Surrogate-model predictions

corundum (alumina), nearest-neighbor Be<sub>Al</sub>–Li<sub>Al</sub> pair
functional: ML-predicted HSE06
pair binding energy for neutral pair from neutral constituents (energy released on pairing): 0.93 eV

lanthanum aluminate [R-3c, #167], migration of the Cr interstitial, rhombohedral, +3 charge state
functional: ML-estimated r²SCAN
migration barrier: 2.1 eV

quartz (silica) [P3<sub>2</sub>21, #154], nearest-neighbor Hf<sub>Si</sub>–Te<sub>O</sub> pair
functional: estimated HSE06
remark: shallow levels aren't counted
(-/2-) CTL above the VBM: 7.52 eV

gallium antimonide [F-43m, #216], vacancy-mediated Ti diffusion on the Ga sublattice, zinc-blende, +1 charge state
functional: surrogate HSE06
migration barrier: 1.79 eV

alpha-quartz germanium dioxide [P3<sub>1</sub>21, #152], nearest-neighbor P<sub>O</sub>–Ti<sub>Ge</sub> pair
functional: ML-HSE06
pair binding energy for Fermi level at the host's own trapped hole's level (energy released on pairing): 1.78 eV

IGZO [P2/m, #10], nearest-neighbor Hf<sub>In</sub>–W<sub>Zn</sub> pair, ordered alloy structure
functional: surrogate HSE06
remark: shallow levels aren't counted
(3+/2+) CTL above the VBM: 2.5 eV

periclase (magnesium oxide), nearest-neighbor Cu<sub>Mg</sub>–Ga<sub>Mg</sub> pair
functional: ML-HSE06
pair binding energy for Fermi energy at mid-gap (energy released on pairing): 0.16 eV

hafnium oxide [Pca2<sub>1</sub>, #29], nearest-neighbor Li<sub>i</sub>–Mn<sub>i</sub> pair
functional: surrogate HSE06
pair binding energy for (Li<sub>i</sub>-Mn<sub>i</sub>)<sup>•••••</sup> from Li<sub>i</sub><sup>•</sup> + Mn<sub>i</sub><sup>••••</sup> (energy released on pairing): -0.45 eV

m-zirconia, nearest-neighbor N<sub>O</sub>–O<sub>i</sub> pair
functional: estimated HSE06
pair binding energy for (N<sub>O</sub>-O<sub>i</sub>)<sup>•••••</sup> from N<sub>O</sub><sup>••••</sup> + O<sub>i</sub><sup>•</sup> (energy released on pairing): 1.87 eV

aluminum nitride [P6<sub>3</sub>mc, #186], migration of the B interstitial, wurtzite, +1 charge state
functional: ML-estimated r²SCAN
migration barrier: 1.24 eV

wurtzite zinc oxide [P6<sub>3</sub>mc, #186], nearest-neighbor As<sub>Zn</sub>–Ti<sub>Zn</sub> pair
functional: ML-HSE06
remark: shallow levels aren't counted
(3+/2+) CTL above the VBM: 1.76 eV

4H-silicon carbide [P6<sub>3</sub>mc, #186], nearest-neighbor Al<sub>C</sub>–Zn<sub>Si</sub> pair
functional: surrogate HSE06
remark: shallow levels aren't counted
(-/2-) CTL above the VBM: 2.08 eV